{"compound": "Cs4CdCl6", "space_group": "R-3c", "method": "ML-r2SCAN+rVV10", "valence-band hole effective mass [m_0]": 11.8}
{"compound": "BaSi2TeSe8", "space_group": "R-3", "method": "ML-r²SCAN", "valence-band hole effective mass [m_0]": 1.36}
{"compound": "Pb6Y10S21", "space_group": "C2/m", "method": "ML-r²SCAN", "valence-band hole effective mass [m_0]": 1.34}
{"compound": "C8H8OS", "space_group": "P21/c", "method": "ML-r2SCAN+rVV10", "valence-band hole effective mass [m_0]": 6.2}
{"compound": "Y2Lu4Cu3Ag3O18", "space_group": "P2/c", "method": "ML-r²SCAN", "valence-band hole effective mass [m_0]": 3.8}
{"compound": "apatite-type Ca5V3O12Cl", "method": "ML-r²SCAN", "valence-band hole effective mass [m_0]": 7.8}
{"compound": "Na3OF5", "space_group": "Pc", "method": "ML-r²SCAN", "valence-band hole effective mass [m_0]": 26.4}
{"compound": "Er4(Te4O10)(SeO4)4", "space_group": "P-1", "method": "ML-r²SCAN", "valence-band hole effective mass [m_0]": 6.1}
{"compound": "BaCaMnS3", "space_group": "Cm", "method": "ML-r2SCAN+rVV10", "valence-band hole effective mass [m_0]": 4.0}
{"compound": "Li2BaW2O8", "space_group": "C2/c", "method": "ML-r²SCAN", "valence-band hole effective mass [m_0]": 10.3}
{"compound": "C15H10F3P5O2", "space_group": "P-1", "method": "ML-r2SCAN+rVV10", "valence-band hole effective mass [m_0]": 7.9}
{"compound": "Lu2ZrO5", "space_group": "I-4m2", "method": "ML-r²SCAN", "valence-band hole effective mass [m_0]": 2.17}
{"compound": "La3Ga5Ir12Se28", "space_group": "Pmn21", "method": "ML-r2SCAN+rVV10", "valence-band hole effective mass [m_0]": 1.86}
{"compound": "Rb2PtAs2S6", "space_group": "P-3", "method": "ML-HSE06 with spin-orbit coupling where it matters, averaged at 300 K, over all directions", "HSE06 mean hole effective mass mh* [m_0]": 1.66}
{"compound": "SrCaCuO3", "space_group": "C2/m", "method": "ML-r²SCAN", "valence-band hole effective mass [m_0]": 0.74}
{"compound": "Rb2PuO2Cl4", "space_group": "P3121", "method": "ML-r2SCAN+U", "valence-band hole effective mass [m_0]": 8.5}
{"compound": "LaCuO2", "space_group": "P63/mmc", "method": "ML-r²SCAN", "valence-band hole effective mass [m_0]": 4.4}
{"compound": "C3H7KN8O4", "space_group": "P-1", "method": "ML-r2SCAN+rVV10", "valence-band hole effective mass [m_0]": 12.3}
{"compound": "NaC3Cs2O3N3·Cs2O", "space_group": "P-1", "method": "ML-r2SCAN+rVV10", "valence-band hole effective mass [m_0]": 16.8}
{"compound": "NbHTeSe", "space_group": "R3m", "method": "ML-r2SCAN+rVV10", "valence-band hole effective mass [m_0]": 0.82}
{"compound": "CsTcF6", "space_group": "R-3", "method": "ML-r²SCAN", "valence-band hole effective mass [m_0]": 28.9}
{"compound": "TlAlS2", "space_group": "I4/mcm", "method": "ML-r²SCAN", "valence-band hole effective mass [m_0]": 0.59}
{"compound": "ordered Mg0.8Zn0.2O", "space_group": "I4", "method": "ML-r²SCAN", "valence-band hole effective mass [m_0]": 1.89}
{"compound": "HfICl2", "space_group": "P-1", "method": "ML-r2SCAN+U+rVV10", "valence-band hole effective mass [m_0]": 2.67}